# Values estimated by a neural network

We ran ML-r²SCAN on Ca2IrIn3 [P63/mmc] and found that its maximum plasma frequency is 3.88 eV.
When Ca3Hf15Mn12Nb [I-4m2] is calculated with ML-r²SCAN, the maximum plasma frequency is 1.94 eV.
We ran ML-r2SCAN+rVV10 on BaAuSb$_{2}$ [Cmcm] and found that its maximum plasma frequency is 6.12 eV.
We ran ML-r²SCAN on SrLaMg$_{2}$Ni [P4/mmm] and found that its maximum plasma frequency is 3.67 eV.
We ran ML-r²SCAN on Nb4FeC2Sb [P-6m2] and found that its maximum plasma frequency is 2.96 eV.
When SrLa$_{2}$Sc$_{3}$Al$_{2}$Cu$_{6}$Sn [I4/mmm] is calculated with ML-r²SCAN, the maximum plasma frequency is 2.92 eV.
When IrPdAl$_{2}$ [Pmc2$_{1}$] is calculated with ML-r²SCAN, the maximum plasma frequency is 5.35 eV.
When Ta$_{2}$Ti$_{4}$C$_{3}$P$_{3}$ [C2/c] is calculated with ML-r²SCAN, the maximum plasma frequency is 3.42 eV.
When RhZnGa [Pmmm] is calculated with ML-r²SCAN, the maximum plasma frequency is 7.86 eV.
When TaRuSe$_{4}$ [Amm2] is calculated with ML-r2SCAN+rVV10, the maximum plasma frequency is 2.17 eV.
When Y$_{2}$RhIrB$_{4}$ [Amm2] is calculated with ML-r²SCAN, the maximum plasma frequency is 4.02 eV.
We ran ML-r²SCAN on tetragonal Mn2AuTe6 [I4mm, #107] and found that its maximum plasma frequency is 3.97 eV.
When LaNi5InP2 [P4/mmm] is calculated with ML-r²SCAN, the maximum plasma frequency is 4.47 eV.
When Hf$_{2}$VAl$_{3}$ [P6$_{3}$/mmc] is calculated with ML-r²SCAN, the maximum plasma frequency is 1.97 eV.
When Y$_{3}$Pt$_{5}$Si [Imma] is calculated with ML-r²SCAN, the maximum plasma frequency is 3.69 eV.
We ran ML-r²SCAN on Sr$_{2}$Sn$_{5}$Au$_{3}$ [Cmc2$_{1}$] and found that its maximum plasma frequency is 3.47 eV.